ML-DFT-r2SCAN predicts that Ge2IrO6 in Im-3m has an energy of formation of -1.3 eV/atom.
ML-DFT-HSE06 gives YSbSe4 in #7 an energy of formation of -1.0 eV/atom.
ML-DFT-r2SCAN gives ScPaF3 in #148 an energy of formation of -3.2 eV/atom.
ML-DFT-r2SCAN gives Co5NiIr6 in Immm an energy of formation of 0.1 eV/atom.
ML-r²SCAN+U gives Ge2TaO6 in #162 an energy of formation of -2.2 eV/atom.
ML-DFT-r2SCAN gives SrRh2P2 in #139 an energy of formation of -1.0 eV/atom.
ML-DFT-r2SCAN predicts that ZrW2N4 in #19 has an energy of formation of -1.0 eV/atom.
ML-r²SCAN+rVV10 predicts that ordered Mg0.8Hg0.2S in #12 has an energy of formation of -1.4 eV/atom.